These calculated values have been blurred a little, so none is exact.

Based on approximate DFT-r2SCAN, the unrelaxed work of separation for a crystalline HfTi gate electrode on HfO₂, interfacial oxygen 7 nm⁻² (remark: a learned potential made the glass) is estimated at 3.75 J/m².
The unrelaxed work of separation for a largely disordered PtTl gate electrode on Al₂O₃ (remark: a learned potential made the glass), according to approximate DFT-r2SCAN, is 0.36 J/m².
With the approximate r2SCAN+rVV10 functional, the unrelaxed work of separation for Zn(101̄0)/Bi₂Te₃ monolayer works out to 0.2 J/m².
The approximate r2SCAN+rVV10 value of the unrelaxed work of separation for monolayer α-In2Se3 (tetrahedral In down) on PtTe is about 0.0 J/m².
For the unrelaxed work of separation for a CoRu gate electrode on ZrO₂ (remark: a learned potential made the glass), the approximate DFT-r2SCAN value is about 1.9 J/m².
The short answer is that the approximate DFT-r2SCAN unrelaxed work of separation for crystalline Ir on amorphous Al2O3 with 4.5 O/nm² between them (remark: a learned potential made the glass) is about 1.39 J/m².
In the case of an Al₃Si gate electrode on Al₂O₃ (remark: a learned potential made the glass), the unrelaxed work of separation from approximate DFT-r2SCAN is about 1.48 J/m².
At the approximate DFT-r2SCAN level, the unrelaxed work of separation for a CaTa gate electrode on SiO₂ (remark: a learned potential made the glass) is about 2.61 J/m².
For a Co₃In gate electrode on HfSiO₄ (remark: a learned potential made the glass), we find the approximate DFT-r2SCAN unrelaxed work of separation to be 0.24 J/m².
Using approximate r2SCAN+rVV10, we find that the unrelaxed work of separation for Cd(101̄0)/Bi₂Se₃ monolayer is 0.3 J/m².
If you need the unrelaxed work of separation for a crystalline Mo gate electrode on ZrO₂, interfacial oxygen 4.5 nm⁻² (remark: a learned potential made the glass), approximate DFT-r2SCAN gives 2.55 J/m².
When an IrTa gate electrode on Al₂O₃ (remark: a learned potential made the glass) is treated with approximate DFT-r2SCAN, the unrelaxed work of separation is about 2.68 J/m².
With the approximate r2SCAN+rVV10 functional, the unrelaxed work of separation for monolayer SnSe2 on Tl(0001) works out to about 1.17 J/m².
With exchange and correlation described by approximate r2SCAN+rVV10, the unrelaxed work of separation for monolayer Bi2Se3 on Ag(100) is 0.4 J/m².
With exchange and correlation described by approximate r2SCAN+rVV10, the unrelaxed work of separation for Al(111)/WSSe monolayer (S side down) is 0.57 J/m².
The unrelaxed work of separation that approximate DFT-r2SCAN assigns to a Cr₃Zr gate electrode on Al₂O₃ (remark: a learned potential made the glass) is about 2.93 J/m².
For Ir3Zr on amorphous SiO2 (remark: a learned potential made the glass), the unrelaxed work of separation at the approximate DFT-r2SCAN level of theory is 1.54 J/m².
Approximate r2SCAN+rVV10 | Mo(110)/SnS monolayer (remark: the sheet didn't stay whole) | unrelaxed work of separation | about 4.14 J/m²
